Within ML-r²SCAN+U, Pt2TiO6 [C2/m] (at T = 300 K) is found to have a phonon thermal conductivity for a grain size of 100 nm of 19 W/m·K. Within ML-r²SCAN+U, MnSiO4 [I-4m2] (at T = 300 K) is found to have a phonon thermal conductivity for a grain size of 100 nm of 19 W/m·K. Ba2BTaO6 [P-1] (at 300 K) was studied in ML-r2SCAN, where its phonon thermal conductivity for a grain size of 100 nm equals 1.5 W/m·K. alpha-CdCrO4 (at T = 300 K) was studied in ML-r2SCAN, where its phonon thermal conductivity for a grain size of 100 nm equals 2.6 W/m·K. Within ML-r2SCAN, K2Rb4Al2In4S21 [R3] (at T = 300 K) is found to have a phonon thermal conductivity for a grain size of 100 nm of 0.5 W/m·K. Within ML-r2SCAN, Ru2ZrGe [Fm-3m] (at T = 300 K) is found to have a phonon thermal conductivity for a grain size of 100 nm of 14 W/m·K. Within ML-r2SCAN, Sr3Al3As2SbO14 [P321] (at T = 300 K) is found to have a phonon thermal conductivity for a grain size of 100 nm of 1.4 W/m·K. V4FeNi2O12 [Cc] (at T = 300 K) was studied in ML-r²SCAN+U, where its phonon thermal conductivity for a grain size of 100 nm equals 2.8 W/m·K.